Neural-network predictions.

ML-r²SCAN gives As2RuSc6 in Pmm2, orthorhombic a ħω_p of 1.57 eV.
ML-r²SCAN gives YZn in Pm-3m, cubic a ħω_p of 4.40 eV.